ML estimates for materials that may not exist (not simulated directly)

Within ML-DFT-r2SCAN, CoGa4Ti2Y3La3 (Cmmm) is found to have a net magnetization of 0.00 Bohr magnetons per atom.